Estimated by a model fitted to DFT

[estimated HSE06] α-Al2O3, Se at a site normally held by O and a single N atom replacing O on neighbouring sites: binding energy (positive if they attract) (Fermi level at the conduction band's bottom) = 0.05 eV
[estimated HSE06] m-HfO2, silicon substituting for hafnium next to an extra, interstitial lithium atom (remark: shallow levels aren't counted): position of the +1/0 level above the VBM = 4.52 eV
[ML-HSE06] 4H-SiC (P63mc), Ga on C's site next to vanadium (V, which isn't a vacancy) on Si's site: binding energy for (Ga_C-vanadium_Si)× formed from Ga_C× + vanadium_Si× (energy released on pairing) = 1.52 eV
[ML-predicted HSE06] wurtzite AlN (P63mc), Sn on Al's site next to Zr on Al's site: binding energy of the neutral pair = 1.44 eV